Estimates, from a fitted model

For each compound: ML-estimated ionization energy [eV]; ML-estimated formation enthalpy [eV/atom]; ML-estimated band-gap energy [eV]; ML-estimated Debye temperature Θ_D [kelvin]
Br3 C1 Li6 N1 Sn1: 5.10 -0.97 2.4 240
RbNa<sub>2</sub>P (rubidium sodium phosphide): 2.23 -0.42 1.1 248
CsK<sub>2</sub>As (cesium potassium arsenide): 1.82 -0.48 0.9 157
Si3Al4: 4.87 -0.04 1.0 502
Cu1.89Li0.11SnS3: 5.50 -0.46 1.1 283
Ba<sub>3</sub>GaSb<sub>3</sub> (barium gallium antimonide): 3.64 -1.03 0.65 182
K<sub>3</sub>ZrCl<sub>7</sub> (potassium zirconium chloride): 7.33 -2.23 4.4 199
CsPdCl<sub>3</sub> (cesium palladium chloride): 6.41 -1.38 2.2 143